Crystal & Functional & Remark & Conduction offset (film less substrate) [eV] \\
\hline
F-43m GaP(110) on I4/mmm Bi2O2Te(112) & ML-r2SCAN+rVV10 with HSE06 band edges & - & 1.68 \\
ZnGeN$_2$(010) with a CsAuCl$_3$(001) overlayer & ML-r2SCAN+rVV10 with HSE06 band edges & - & -2.01 \\
HfS$_3$(001) with a TlSe(211) overlayer & ML-r2SCAN+rVV10 with HSE06 band edges & - & 0.21 \\
Pnma GdScO3(100) on Pnma Sb2Se3(100) & ML-r2SCAN+rVV10 with HSE06 band edges & 4f levels left out & 2.98 \\
Fm-3m KBr(100) on Fm-3m SrSe(100), fit 2 & ML-r2SCAN+rVV10 with HSE06 band edges & - & 0.50 \\
SrHfO$_3$(101) with a Ba$_3$Nb$_2$O$_8$(0001) overlayer & ML-r2SCAN+rVV10 with HSE06 band edges & - & -0.73 \\
Pna21 ZnCl2(010) on Pm-3m BaZrO3(100) & ML-r2SCAN+rVV10 with HSE06 band edges & - & 0.06 \\
Zr$_3$GeO$_8$(001) with a SnSe(100) [Pnma] overlayer & ML-r2SCAN+rVV10 with HSE06 band edges & - & -0.84 \\